Estimates, from a fitted model

ML-estimated Debye temperature Θ_D [K]:
SmHTe = 283
SrGe₃Au = 258
CsKSe = 140
tetragonal LaFeAsO₀.₉F₀.₁ (P4/nmm) = 314
Ti2BS = 651
Cd13Se = 172
GeO₄ = 299
Ni2SnW = 241
SrNiIn₃ = 225
ClLa3O8 = 344
Mg₂RhSn = 313
Nb₄Al₂Te₈ = 208
ZrAsNi₂ = 333
Ni0.1Pt0.9 = 255
LaMgGe₃ = 277
cubic LuGePd (F4̄3m) = 262
LuCr6Mg6 = 361
Ca₄ReSi₃ = 334
SbPd₂ = 192
CaGd2Ni0.7Cd0.3O5 = 395
VPb3 = 125
Sr0.1Ba0.9Pb3 = 130
Al2Ge = 375
CuHg₂AlSe₄ = 187
Zr₄Zn₂O = 317
ErSr₀.₂Ba₀.₈CuO₄ = 390
LuBr₃ = 136
cubic Nb₃Bi₄ (I4̄3d) = 195
Cu₀.₀₅Zr₀.₉₂P₀.₀₈Te₃ = 179
Mn₂As₂Se = 240
Ti₀.₄₃₈Hf₀.₄₃₈Fe₁.₉₁₄Mo₀.₂₁ = 411
Sc₀.₀₁Cr₀.₉₉ = 617